All values below are estimates from a machine-learned model of what the named method would give, not calculations or measurements. Some random noise has been added.

Entry for a vacancy–Br defect pair (VC–BrC) in 3C-silicon carbide (F-43m, No. 216): ML-HSE06 binding energy (positive if they attract) (between neutral defects) = about 3.4 eV.
For interstitial Hf complexed with an As-for-B substitution in h-BN, we find the ML-HSE06 binding energy (positive if they attract) (between neutral defects) to be 2.5 eV.
In the case of rhenium at a site normally held by Mo as a nearest neighbour of one antimony atom in place of a host Se atom in monolayer MoSe2, the defect binding energy (pair and separate parts all uncharged, positive means bound) from ML-HSE06 is about 1.1 eV.
Within ML-HSE06, the association energy (positive = bound) for neutral defects for the Zn-Ge pair (Znᵢ–Ge_In) in bixbyite In₂O₃ (Ia3̄, #206) comes to -0.48 eV.
ML-HSE06 | Mo at the Ti position complexed with a F interstitial in tetragonal strontium titanate (No. 140) | binding energy of the complex for neutral defects (positive = bound) | 1.58 eV
In ML-HSE06, the pair binding energy (energy released on pairing) for neutral pair from neutral constituents associated with a copper-on-aluminum substitution complexed with carbon in an interstitial position in alpha-Al2O3 is about 2.9 eV.
Method: ML-HSE06; property: pairing energy for neutral pair from neutral constituents (energy cost of separating the pair); structure: the H interstitial neighboring the Co interstitial in InGaZnO₄ (P2/m, No. 10, modeled as an ordered alloy); value: 0.74 eV.
Within the ML-HSE06 approximation, the binding energy (separated minus paired, all defects neutral) for monolayer MoTe2 containing an adsorbed oxygen atom and substitutional germanium on the Te site as nearest neighbours takes the value about 1.4 eV.
